Values estimated by a neural network (not calculations):

| formula | theory | remark | interfacial work of separation [J m⁻²] |
|---|---|---|---|
| rhombohedral MnTiO3 (0001) with a trigonal TiTe2 (0001) overlayer | ML-r2SCAN+rVV10 | this method failed a lab check | 0.56 |
| C2/c LaNbO4(110) on Fd-3m Ge(100) | ML-r2SCAN+rVV10 | this method failed a lab check | 0.87 |
| orthorhombic YF3 (010) with a cubic InAs (110) overlayer | ML-r2SCAN+rVV10 | this method failed a lab check | 0.33 |
| cubic ZnS (111)A with an orthorhombic NbB (001) overlayer, fit 3 | ML-r2SCAN+rVV10 | this method failed a lab check | 2.05 |
| F-43m BP(110) on Fm-3m TaC(100) | ML-r2SCAN+rVV10 | this method failed a lab check | 1.66 |
| cubic MgS (100) with a cubic RuSi (100) overlayer | ML-r2SCAN+rVV10 | this method failed a lab check | 1.14 |
| P-3m1 SnS2(0001) on Pnma SrCO3(101) | ML-r2SCAN+rVV10 | this method failed a lab check | 0.26 |
| hexagonal ZrB2 (10-11) with a body-centered tetragonal In (101) overlayer | ML-r2SCAN+rVV10 | this method failed a lab check | 1.96 |
| cubic SrF2 (110) with an A15 Nb3Te (111) overlayer | ML-r2SCAN+rVV10 | this method failed a lab check | 1.07 |
| hexagonal InN (10-10) with an orthorhombic TaVO5 (010) overlayer | ML-r2SCAN+rVV10 | this method failed a lab check | 1.12 |
| hexagonal BN (0001) with a C15 NdMg2 (111) overlayer | ML-r2SCAN+rVV10 | this method failed a lab check | 0.34 |
| Fm-3m SrO(100) on Fm-3m Cu(110), fit 2 | ML-r2SCAN+rVV10 | this method failed a lab check | 1.20 |
| tetragonal W2B (001) with a cubic ScAl3 (100) overlayer | ML-r2SCAN+rVV10 | this method failed a lab check | 4.63 |
| monoclinic InTaO4 (010) with a tetragonal SrCu2O2 (100) overlayer | ML-r2SCAN+rVV10 | this method failed a lab check | 1.38 |
| cubic YPo (100) with an orthorhombic Ta5B6 (010) overlayer | ML-r2SCAN+rVV10 | this method failed a lab check | 2.23 |
| P4/mmm TiAl(101) on P6222 NbGe2(0001) | ML-r2SCAN+rVV10 | this method failed a lab check | 3.86 |
| cubic Ge (100) with a hexagonal MoN (10-11) overlayer | ML-r2SCAN+rVV10 | this method failed a lab check | 2.38 |
| tetragonal FeF2 (110) with an orthorhombic Sr2PdO3 (101) overlayer | ML-r2SCAN+rVV10 | this method failed a lab check | 1.13 |
| cubic CaS (100) with an orthorhombic Cu3Sn (001) overlayer | ML-r2SCAN+rVV10 | this method failed a lab check | 0.62 |
| cubic BaTe (100) with an orthorhombic Hf3AlN (001) overlayer | ML-r2SCAN+rVV10 | this method failed a lab check | 1.03 |
| Fm-3m LiBr(100) on Pnma GdAlO3(001) | ML-r2SCAN+rVV10 | this method failed a lab check | 0.89 |
| NiAs-type RhTe (10-10) with a cubic MgTe2 (100) overlayer | ML-r2SCAN+rVV10 | this method failed a lab check | 0.54 |
| P-3m1 HfSe2(0001) on I4/mmm TiGa3(112) | ML-r2SCAN+rVV10 | this method failed a lab check | 0.62 |
| cubic PbSe (100) with a cubic Li2Te (110) overlayer | ML-r2SCAN+rVV10 | this method failed a lab check | 0.43 |